Approximate values: calculated results with some random noise added.

The approximate HSE06 (Ansatz, unrelaxed) prediction for the change in electron Schottky barrier height of the antimony dopant replacing germanium at site 3 of atomic plane 4 (coordinated by 1 Ge and 3 Si) at the interface between Si0.5Ge0.5 and amorphous Ti0.50(Si,Ge)0.50, sample 4 is -0.7 eV.
Within approximate HSE, the complex binding energy (Fermi level in the middle of the gap, energy cost of separating the pair) for a substitutional zirconium impurity at the silicon site paired with a substitutional carbon impurity at the silicon site in alpha-quartz SiO2 (P3_221, no. 154) comes to about 1.07 eV.
Our approximate r2SCAN+rVV10 with HSE06 band edges estimate of the EF − Ev at the interface for monolayer HfS2 on a Pb (100) electrode (remark: this method failed a lab check: a barrier's change between two contacts, against spectra) is 1.47 eV.
The predicted complex binding energy (Zr_Hf^{0} + F_i^{1+} → (Zr_Hf–F_i)^{1+}, energy cost of separating the pair) for Zr on Hf's site next to interstitial F in monoclinic HfO2 (P21/c) (remark: Zr_Hf–F_i(+1) can rearrange into a lower defect; Zr_Hf–F_i can rearrange into a lower defect; F_i(+1) can rearrange into a lower defect; F_i can rearrange into a lower defect), using approximate r²SCAN, is about -0.2 eV.
For a vertical InSe/WSe2 heterostructure of monolayers (remark: this method failed a lab check: barrier for holes), the VBO (WSe2 − InSe) expected from approximate r2SCAN+rVV10 with HSE06 band edges is about 1.14 eV.
Question: For W alloyed with Pt (T = 800 K), what is the solute segregation energy at the strongest trapping site in approximate r²SCAN? Answer: about -2.43 eV.
For the Si0.5Ge0.5/Si(111) heterojunction with Cu incorporated interstitially at the interface (2D concentration of 0.65×10¹⁴ atoms per cm²) (remark: another sort of site lies lower; the alloy is an ordered stand-in), approximate r²SCAN gives the energy of segregation to the interface from within Si0.5Ge0.5 as -0.33 eV.
According to approximate r²SCAN, the energy of the highest saddle point for an impurity jump for B migration by the vacancy mechanism in SiC (F-43m, 3C, on Si's site, paired with a vacancy of Si, charge 0, unpaired electrons: 1) equals 5.46 eV.
In the approximate r2SCAN (VASP, on a learned potential's structure, cutoff ev: 450, mesh ang: 32, semicore: True) description of a Σ5(210) molybdenum grain boundary with the atoms at its most open and most crowded sites removed, the segregation energy per point defect is -2.11 eV.
The acceptor level (0/1-) above Ev for a substitutional magnesium impurity at the aluminum site paired with a substitutional lanthanum impurity at the aluminum site in corundum (Al2O3), according to approximate PBE0, is about 2.03 eV.
The complex binding energy (Ge_Al^{1+} + O_i^{1+} → (Ge_Al–O_i)^{2+}, energy cost of separating the pair) that approximate r²SCAN assigns to an oxygen interstitial paired with a substitutional germanium impurity at the aluminum site in alpha-Al2O3 is about -0.5 eV.
Turning to a nitrogen interstitial paired with a substitutional arsenic impurity at the nitrogen site in α-GaN, the approximate HSE metastable double donor level (2+/1+) below Ec amounts to 1.90 eV.
